C8H7N3O3 (space group No. 9) by ML-r²SCAN+rVV10 => hole effective mass mp* 7.4 m_0
Zn2V2GdFrO9 (space group No. 154) by ML-DFT-r2SCAN => hole effective mass mp* 5.3 m_0
Li3YZr3GaF21 (space group P3m1) by ML-DFT-r2SCAN => hole effective mass mp* 20.2 m_0
NaAuF4 (space group C2/c) by ML-DFT-r2SCAN => hole effective mass mp* 5.3 m_0
Be2BaH3Br3 (space group No. 8) by ML-r²SCAN+rVV10 => hole effective mass mp* 2.16 m_0
AlGaIn2Te4 (space group No. 156) by ML-r²SCAN+rVV10 => hole effective mass mp* 0.38 m_0
PdTl2K2O6 (space group No. 12) by ML-DFT-r2SCAN => hole effective mass mp* 2.99 m_0
W3CrO12 (space group No. 1) by ML-DFT-r2SCAN => hole effective mass mp* 4.2 m_0